Task: estimate the ML-r2SCAN result for ScLaO4 (#14).
Answer: electronic permittivity 4.33

Task: estimate the ML-HSE06 result for TmBO3 (thulium borate) (#7).
Answer: electronic permittivity 3.20

Task: estimate the ML-r2SCAN and r2SCAN+rVV10 result for KPbBr3 (potassium lead tribromide) (#62).
Answer: electronic permittivity 3.87

Q: What does ML-r2SCAN+rVV10 and PBEsol+U give for V2Ca3S7 (#173)?
A: The electronic permittivity is 8.3.

Task: estimate the ML-r2SCAN and r2SCAN+rVV10 result for BaGdAgTe3 (Cmcm).
Answer: electronic permittivity 8.1

Q: What does ML-r2SCAN give for WZnSr2N4 (#31)?
A: The electronic permittivity is 5.27.

Task: estimate the ML-HSE06 result for ScCa2O3F (#107).
Answer: electronic permittivity 3.21

Q: What does ML-HSE06 give for SnMnF6 (#2)?
A: The electronic permittivity is 2.16.